Estimates from a network trained on simulations for real and hypothetical materials

[ML-r²SCAN+rVV10] BeSc2SiAs4 (space group I-4): predicted band gap = 0.7 eV
[ML-r²SCAN+rVV10] BaInCaH (space group C2): predicted band gap = 0.0 eV
[ML-revTPSS] Li2FeGe (space group Fm-3m): predicted band gap = 0.0 eV
[ML-r²SCAN+rVV10] NC (space group P42212): predicted band gap = 4.6 eV